Estimates, from a fitted model

# ML-estimated bulk modulus [gigapascals]; ML-estimated heat conductivity [W/(m K)]; ML-estimated volume per atom [Å³]; ML-estimated characteristic Debye temperature [K]
K<sub>6</sub>SI<sub>4</sub> [P4/mnc]: 13.7, 0.88, 40.7, 148
Ru<sub>2</sub>O<sub>3</sub> (ruthenium sesquioxide): 275, 26.0, 10.34, 533
LiGe<sub>2</sub>BS<sub>6</sub>: 30.3, 1.81, 20.6, 294
Mg<sub>3</sub>P<sub>1.99</sub>Se<sub>0.01</sub>: 61, 5.7, 21.7, 447
BaFe<sub>2</sub>Te<sub>3</sub> (barium iron telluride): 27.1, 1.43, 29.0, 169
Ni2Mo3C0.4N0.6: 342, 10.5, 12.12, 506
TiGeO4: 215, 4.97, 10.06, 675
AgSb15: 47.2, 11.3, 29.4, 184
Li2ReS3: 55, 2.99, 15.97, 318
Fe<sub>2.41</sub>Mg<sub>0.072</sub>Al<sub>0.288</sub>O<sub>4</sub> (iron magnesium aluminum oxide): 199, 7.4, 10.30, 586
KYbO<sub>2</sub> (potassium ytterbium oxide): 90, 4.29, 15.27, 372
ZrMoCo: 176, 15.3, 16.01, 316
LiMgF<sub>3</sub> (lithium magnesium fluoride): 85, 6.8, 9.81, 634
Mo2AlC: 209, 27.5, 12.98, 510
CsEuFe<sub>4</sub>P<sub>4</sub> (cesium europium iron phosphide): 58, 3.43, 18.54, 334
CsCl<sub>3</sub> (cesium chloride): 8.9, 0.55, 32.5, 125